crystal  space group  functional  result
MgAgCu₁₄  P4/mmm, no. 123  ML-r²SCAN  T_lum (film thickness 10 nm) 44 %
ordered Mg₀.₅Hg₀.₅SO₄  C2/m, no. 12  ML-r²SCAN  ε_ion 5
P4mm PbTiO3(100) on P-3m1 Pr2O2Se(0001)  -  ML-r2SCAN+rVV10  shortest interatomic distance across the interface 1.9 angstrom
Fe₃Cu₂Bi₁₀W₅  Pm, no. 6  ML-r²SCAN  R(650 nm) 55 %
ordered K₀.₅Na₀.₅FeBr₄  P3̄, no. 147  ML-r2SCAN+U+rVV10  electron effective mass along c 37 mₑ
Sr3BiAs  P21/c  ML-r2SCAN + spin-orbit coupling  magnitude of the valence-band spin splitting 0.0 meV
Sr₂Sn₃  P4/mbm, no. 127  ML-r²SCAN  interband ε_2 at 0.5 eV 33
Sr3Al  Pm-3m  ML-r2SCAN+rVV10  volume per atom 41 A^3/atom
Sc₃PdMn₂  P3̄m1, no. 164  ML-r²SCAN  modulus of elasticity in tension 95 GPa
BaTaRuAs2  I-4m2  ML-r²SCAN  volume-normalized absorption cross section of a small nanosphere in water (700–1350 nm) 6.7 μm²/μm³
TiN(100) [Fm3̄m] grown on NaMgAs(001) [P4/nmm]  -  ML-r2SCAN+rVV10  shortest interatomic distance across the interface 2.4 angstrom
UVSi  Pnma  ML-r²SCAN  Poisson's ratio 0.23
K2U3O8(TeO3)2  P-1  ML-r2SCAN + spin-orbit coupling  magnitude of the valence-band spin splitting 0.0 meV
YW₃C₄  Cmmm, no. 65  ML-r²SCAN  interband ε_2 at 0.75 eV 33
ZrFeO₃  R3̄, no. 148  ML-r²SCAN  saturation magnetic polarisation J_s 0.00 T
YMn₂In₉Pd₃Pt₃  Cm, no. 8  ML-r²SCAN  minimum reflectance of the dip 53 %